# A fitted model's guesses for known or invented materials

Within ML-r2SCAN meta-GGA, AcBiO<sub>3</sub> [R-3] is found to have a heat of formation of -2.41 eV atom⁻¹.
Within ML-r2SCAN+rVV10, KPrSiTeSe2S4 [Cm] (at 300 K) is found to have a monoisotopic lattice thermal conductivity of 0.54 W/mK.
Within ML-r2SCAN+rVV10, the (100) surface of Sb4Se3Te3 [P-1] is found to have an E<sub>surf</sub> of 0.23 J/m².
Ca (001)/MgF<sub>2</sub> (101) was studied in ML-r2SCAN+rVV10 with HSE06 band edges, where its n-type barrier height equals 1.56 eV.
Within ML-r2SCAN meta-GGA, P in dilute solid solution in Nb [P6<sub>3</sub>/mmc] is found to have an E<sub>sol</sub> relative to the pure solute element of -1.47 eV.
Ca<sub>2</sub>Ta<sub>2</sub>O<sub>7</sub> [P2<sub>1</sub>] was studied in ML-r2SCAN meta-GGA, where its m<sub>e</sub>* equals 1.42 m0.
Within ML-r2SCAN+rVV10 with HSE06 band edges, 1L-Sb<sub>2</sub>Te<sub>3</sub> contacted by TaSe<sub>2</sub> (remark: this method failed a lab check) is found to have an n-type barrier height of 0.56 eV.
Ca<sub>2</sub>YFe<sub>3</sub>Si<sub>6</sub>Rh<sub>3</sub> [Fdd2] was studied in ML-r2SCAN meta-GGA, where its heat of formation equals -0.69 eV atom⁻¹.
Within ML-r2SCAN+rVV10, the SrSiO<sub>3</sub> (10-1)/BeS (110) interface (remark: this method failed a lab check) is found to have a work of separation per unit area of 0.79 J/m².
Within ML-r2SCAN+rVV10 with HSE06 band edges, As on Se's site in Ba2P2Se6 [P21/c] (remark: further charges may be stable) is found to have a (0/+1) charge transition level above the VBM of 0.74 eV.
Ca<sub>3</sub>Ge [P4<sub>2</sub>/n] was studied in ML-r2SCAN meta-GGA (remark: without LO-TO splitting), where its highest Γ-point phonon frequency equals 204 1/cm.
Within ML-r2SCAN+rVV10, Fe (110)/Al-ended Nb<sub>2</sub>AlC (0001) (remark: this method failed a lab check) is found to have an interface separation energy of 4.08 J/m².
Within ML-r2SCAN+rVV10 with HSE06 band edges, antimony-site tellurium (TeSb) in Al<sub>2</sub>SbAs [I-42d] (remark: further charges may be stable) is found to have a (-1/0) charge transition level above the VBM of 1.92 eV.
Sr<sub>2</sub>Mo<sub>8</sub>Pb<sub>2</sub>O<sub>9</sub> [R3m] was studied in ML-r2SCAN meta-GGA, where its predicted band-gap energy equals 0.00 eV.
SiGe covered by Hf<sub>0.9</sub>Al<sub>0.1</sub>O<sub>1.19</sub>N<sub>0.51</sub> was studied in ML-r2SCAN with hybrid band edges (remark: a learned potential made the glass; this method failed a lab check), where its conduction-edge offset (Hf<sub>0.9</sub>Al<sub>0.1</sub>O<sub>1.19</sub>N<sub>0.51</sub> relative to SiGe) equals 1.46 eV.
the Fe<sub>3</sub>Al<sub>2</sub>Si<sub>4</sub> (010)/BaWO<sub>4</sub> (101) interface was studied in ML-r2SCAN+rVV10 (remark: this method failed a lab check), where its work of separation per unit area equals 0.93 J/m².
amorphous hafnium lutetium oxynitride (Lu/(Hf+Lu) = 0.07, N/(N+O) = 0.28) was studied in ML-r2SCAN with HSE06's shift (remark: a learned potential made the glass; this method failed a lab check), where its predicted optical gap E<sub>opt</sub> from Tauc extrapolation equals 3.70 eV.
Y<sub>4</sub>MgO<sub>7</sub> [R3m] was studied in ML-r2SCAN meta-GGA, where its m<sub>e</sub>* equals 0.66 m0.
K/InGaP<sub>2</sub> (001) was studied in ML-r2SCAN meta-GGA, where its areal energy density of the interface equals -0.20 J/m².
Within ML-r2SCAN meta-GGA, KNaBeF<sub>4</sub> [P2<sub>1</sub>/m] is found to have a heat of formation of -3.29 eV atom⁻¹.
Cmcm ZrGe2(010) on I4/mcm Ta2Ni(110) was studied in ML-r2SCAN+rVV10 (remark: this method failed a lab check), where its work of separation per unit area equals 4.73 J/m².
Within ML-r2SCAN meta-GGA, PdGe<sub>3</sub>Te<sub>4</sub> [Imm2] is found to have a shear modulus of 22.5 GPa.
Sr<sub>2</sub>ZrSnO<sub>6</sub> [Fm-3m] was studied in ML-r2SCAN meta-GGA (remark: without LO-TO splitting), where its highest Γ-point phonon frequency equals 831 1/cm.
Within ML-r2SCAN+U, CsMnAl<sub>2</sub>(PO<sub>4</sub>)<sub>3</sub>·2H<sub>2</sub>O [C2/c] is found to have an effective mass (holes) of 21.9 m0.